Zr3Mg (I4/mmm) | ML-r2SCAN | ΔH_f 0.03 eV per atom
Ca6TiO8 (Fm-3m) | ML-HSE06 | predicted energy gap 5.16 eV